Task: estimate the ML-DFT-r2SCAN result for HfIn4C4 (P-3m1).
Answer: zero-point vibrational energy 56.4 meV atom⁻¹

Task: estimate the ML-DFT-r2SCAN result for Y3ONS2 (C2/m, no. 12).
Answer: vib. free energy (298 K) 15 meV atom⁻¹

Q: What does ML-DFT-r2SCAN give for NiNb6Cu (Fm-3m, no. 225)?
A: The reflectivity (633 nm) is 69.2 %.

Task: estimate the ML-r²SCAN shifted to the HSE06 gap result for lithium metagermanate (Li2GeO3) (Cmcm, no. 63).
Answer: α_dir(589 nm) 0.0 per μm

Q: What does ML-DFT-r2SCAN give for LaSc3Sb4 (Cmmm)?
A: The lowest plasmon energy is 14.6 eV.

Task: estimate the ML-r²SCAN+rVV10 result for Cs2Mg2S3 (C2/m).
Answer: volume per atom 29.3 Å3/atom

Task: estimate the ML-r²SCAN+rVV10 shifted to the HSE06 gap result for Ba2LiCaZnAs3 (Pna21, no. 33).
Answer: direct absorption onset at α = 10 μm⁻¹ 2.31 eV

Task: estimate the ML-DFT-r2SCAN result for Ca2La15Y3GaGe13 (P-3m1, no. 164).
Answer: Fermi-level density of states 0.399 per eV per atom